At the ML-r²SCAN+rVV10 level, cubic Fe$_{2}$NbSe$_{6}$ (Pa$\bar{3}$) shows an estimated band gap of 0.00 eV.

According to ML-r2SCAN, orthorhombic MgGa$_{2}$SnN$_{4}$ (Pmn2$_{1}$) has an estimated band gap of 1.79 eV.

At the ML-r2SCAN level, tetragonal Sr$_{3}$SiP$_{2}$S$_{2}$ (P$\bar{4}$m2) shows an estimated band gap of 1.01 eV.

At the ML-r2SCAN level, tetragonal IrHf$_{3}$ (I4/mmm) shows an estimated band gap of 0.00 eV.

At the ML-r²SCAN+rVV10 level, BTaWO6 (P21/c) shows an estimated band gap of 0.43 eV.

At the ML-r2SCAN level, tetragonal Zr$_{2}$RhAu (P4/mmm) shows an estimated band gap of 0.00 eV.

According to ML-r2SCAN, orthorhombic Mg$_{8}$Zr$_{3}$VSb$_{12}$Pt$_{12}$ (Cmcm) has an estimated band gap of 0.00 eV.

According to ML-r2SCAN, CrZr31As32 (Pm-3m) has an estimated band gap of 0.00 eV.

At the ML-r²SCAN+rVV10 level, Y4PtTe2Se (P2/m) shows an estimated band gap of 0.00 eV.

At the ML-r²SCAN+U level, cubic CaV$_{3}$Rh$_{4}$O$_{12}$ (Im$\bar{3}$) shows an estimated band gap of 0.00 eV.

At the ML-r²SCAN+rVV10 level, tetragonal La$_{5}$BTe$_{4}$ (I4/m) shows an estimated band gap of 0.00 eV.

At the ML-r2SCAN level, orthorhombic Sc$_{6}$TiCd$_{5}$PdRu (Cmmm) shows an estimated band gap of 0.00 eV.